# A fitted model's guesses for materials that may not exist (not first-principles results)

According to ML-DFT-r2SCAN, a BaBiO₂Br(210) slab [Pnma] has a surface energy per unit area of 0.34 J m⁻². At the ML-DFT-r2SCAN level, the (0001) surface of ScPd2 [P63/mmc] shows a surface energy per unit area of 1.38 J m⁻². At the ML-DFT-r2SCAN level, a Na₆MnN₃(0001) slab [P6₃/mcm] shows a surface energy per unit area of 0.25 J m⁻². According to ML-r²SCAN+rVV10, a RbGeS₂(011) slab [P2₁/c] has a surface energy per unit area of 0.27 J m⁻². According to ML-DFT-r2SCAN, the (10-11) surface of Zn7Mg4NiO12 [P3m1] has a surface energy per unit area of 1.31 J m⁻². According to ML-DFT-r2SCAN, a Ba₂Zr₅N₈(111) slab [Cm] has a surface energy per unit area of 1.10 J m⁻². According to ML-DFT-r2SCAN, an YTiTaO₆(001) slab [P2₁/m] has a surface energy per unit area of 1.12 J m⁻². At the ML-DFT-r2SCAN level, the (10-17) surface of SrMnAl4Cu3P2 [R-3m] shows a surface energy per unit area of 1.01 J m⁻². At the ML-r²SCAN+rVV10 level, a Ru₄ZnSc₂Sn(111) slab [P4/mmm] shows a surface energy per unit area of 2.21 J m⁻². According to ML-DFT-r2SCAN, the (110) surface of NpTa3B4S16 [C222] has a surface energy per unit area of 0.15 J m⁻². According to ML-DFT-r2SCAN, a Ho₃GaO₆(100) slab [Cmc2₁] has a surface energy per unit area of 1.58 J m⁻². At the ML-DFT-r2SCAN level, a Hf₃MgC(221) slab [Pm3̄m] shows a surface energy per unit area of 2.29 J m⁻².